Machine-learning estimates, not calculations

ML-r2SCAN+rVV10 gives P42/nmc Nb4O5(201) on P-3m1 La2O3(0001) (remark: this method failed a lab check: work of separation) an ideal work of separation (W_sep) of 1.54 J m-2. ML-r2SCAN+rVV10 predicts that P6_3/mmc Ti3Al(0001) grown on Fm-3m Li2S(110) (remark: this method failed a lab check: work of separation) has an ideal work of separation (W_sep) of 1.3 J m-2. ML-r2SCAN+rVV10 predicts that R-3m PtCoO2(0001) grown on Pnma GeSe(100) (remark: this method failed a lab check: work of separation) has an ideal work of separation (W_sep) of 3.14 J m-2. ML-r2SCAN+rVV10 gives P4/mmm CuAu(101) on Fm-3m Cu(111) an ideal work of separation (W_sep) of 3.1 J m-2. ML-r2SCAN+rVV10 gives Fm-3m LaSe(100) on Fm-3m Co2FeAl(110) an ideal work of separation (W_sep) of 2 J m-2. ML-r2SCAN+rVV10 predicts that a Pd(001)/Ta-terminated Ta2N(10−11) stack (remark: this method has passed no lab check, and failed one on pairs that react) has a separation work of 5.33 J m-2. ML-r2SCAN+rVV10 predicts that I4_1/amd Sn(110) grown on I4_1/amd Mg2NF(101) (remark: this method failed a lab check: work of separation) has an ideal work of separation (W_sep) of 0.66 J m-2. ML-r2SCAN+rVV10 gives P4_2/mnm RuO2(100) grown on P4/mbm Nb3B2(110) an ideal work of separation (W_sep) of 5.28 J m-2. ML-r2SCAN+rVV10 gives Pnma SrNbO3(101) grown on Fm-3m ScS(100) an ideal work of separation (W_sep) of 1.6 J m-2. ML-r2SCAN+rVV10 predicts that P4/mmm CuAu(001) grown on Pnma PdGe(011) has an ideal work of separation (W_sep) of 2.66 J m-2. ML-r2SCAN+rVV10 predicts that I-4 Cu2ZnGeTe4(001) on F-43m GaSb(100) has an ideal work of separation (W_sep) of 1.46 J m-2. ML-r2SCAN+rVV10 gives Fm-3m RbI(110) grown on P3_121 B2O3(01-11) an ideal work of separation (W_sep) of 0.25 J m-2. ML-r2SCAN+rVV10 predicts that Pm-3m YPt3(111) grown on P6_3mc ZnO(11-20) (remark: this method failed a lab check: work of separation) has an ideal work of separation (W_sep) of 1.94 J m-2. ML-r2SCAN+rVV10 gives Fd-3m LiGa(111) grown on Fm-3m La(111) an ideal work of separation (W_sep) of 1.47 J m-2. ML-r2SCAN+rVV10 gives Pm-3m LaZn(110) on Ia-3 Y2O3(110) (remark: this method failed a lab check: work of separation) an ideal work of separation (W_sep) of 2.02 J m-2. ML-r2SCAN+rVV10 predicts that P6/mmm SrPd5(10-10) grown on I-42d CaGeN2(101) (remark: this method failed a lab check: work of separation) has an ideal work of separation (W_sep) of 2.26 J m-2.